ML estimates for known or invented materials (not simulated directly).

Calculations on Ag3Ni2Ga3 (space group P-1) with ML-DFT (r2SCAN) yield a Fermi-level density of states of 0.316 per eV per atom.